Surrogate-model predictions

When a single Cu interstitial with P on the O sublattice as its nearest neighbour in monoclinic HfO2 is calculated with estimated HSE06 (remark: shallow levels aren't counted), the ε(0/-2) above the valence band maximum is 5.07 eV.

When a W atom occupying a Sc site beside Si replacing a Sc atom in cubic Sc2O3 (Ia-3) is calculated with surrogate HSE06 (remark: shallow levels aren't counted), the transition level above valence band (+2/+1) is 4.56 eV.